Approximate values: calculated results with some random noise added.

Based on approximate r²SCAN, the three-dimensional diffusion barrier (upper limit) for Pᵢ diffusion in bulk 2H-WSe₂ (No. 194, q = 0, unpaired electrons: 1) is estimated at 3.1 eV.
The table lists the approximate r²SCAN Eb for Ga_Ge′ + Ga_Ge′ -> (Ga_Ge-Ga_Ge)′′ (energy released on pairing) for a Ga_Ge-Ga_Ge pair in Ge as -0.37 eV.
Approximate r²SCAN | GaAs on Ge(110) with Zn incorporated on Ge sites at the interface (1.46×10¹⁴ per cm²) | substitutional impurity energy in the bulk of the germanium, referenced to the principal interfacial site | 0.17 eV
According to approximate HSE, the (+/-) charge transition level below the CBM for an Oᵢ-Si_N pair in β-Si₃N₄ (remark: Si_N–O_i(+1) can rearrange into a lower defect; the host may rearrange around Si_N–O_i(+1); Si_N–O_i can rearrange into a lower defect) equals about 3.6 eV.
Modelling vacancy-mediated tellurium diffusion on the silicon sublattice in 4H-SiC (No. 186, q = -2) with approximate r²SCAN, one finds that the maximum E_saddle among steps that move the dopant is about 2.32 eV.
In the approximate PBE0 description of a F_O-F_O pair in cubic Y₂O₃ (No. 206), the (-/2-) charge transition level above the VBM is about 6.1 eV.
The table lists the approximate HSE impurity energy on the Ge sublattice in the first atomic plane of Si₀.₅Ge₀.₅, referenced to the principal interfacial site for substitutional Te on Ge or Si sites at the Si₀.₅Ge₀.₅/Ge(001) interface (1.55×10¹⁴ per cm²) (remark: the alloy is an ordered stand-in) as 0.0 eV.
Result for vacancy-mediated selenium diffusion on the sulfur sublattice in bulk 2H-MoS₂ (No. 194, q = 0) (remark: At the highest saddle the closed shell isn't the lowest electronic state; If the spin changes on the way, to 2 unpaired electrons, the barrier in r2SCAN could be as low as 2.49 eV; If the spin changes on the way, to 2 unpaired electrons, the barrier in HSE06 could be as low as 2.41 eV), approximate HSE level, energy barrier for migration within the (0 0 1) plane: 2.89 eV.
For Fd-3m C(111) on R-3 Y6WO12(10-11), the conduction band offset Ec(C) − Ec(Y₆WO₁₂) expected from approximate r2SCAN+rVV10 with HSE06 band edges is about 2.69 eV.
In the approximate r²SCAN description of a V_Al-B_Al pair in AlN (remark: B_Al–v_Al can rearrange into a lower defect), the lowest total energy found for defects 4.37 Å apart minus that of the nearest pair in the -3 charge state is 0.40 eV.
Evaluating the diffusion activation energy Q for vacancy-mediated cobalt diffusion on the platinum sublattice in Pt (remark: In r2SCAN the guest polarises the host, so that the supercell has 24 Bohr magnetons at the lowest form, and 20 at the saddle; The program warned of saddle_point at the lowest form or on the highest hop, so an electronic state may not be the lowest) with approximate r²SCAN gives about 1.31 eV.
We consider a Ta_Hf-Ba_Hf pair in baddeleyite-type HfO₂, for which the approximate PBE0 Eb for Ba_Hf′′ + Ta_Hf′ -> (Ba_Hf-Ta_Hf)′′′ (energy released on pairing) is -0.26 eV.
Q: What is the approximate r²SCAN lowest total energy found for defects 5.51 Å apart minus that of the nearest pair in the 0 charge state for Y on La's site next to Y on La's site in hexagonal La2O3 (P-3m1)? A: about 0.2 eV.
Turning to a V_As-Be_Ga pair in GaAs (remark: v_As can rearrange into a lower defect), the approximate r²SCAN Eb for Be_Ga′ + V_As••• -> (Be_Ga-V_As)•• (energy released on pairing) amounts to 1.0 eV.
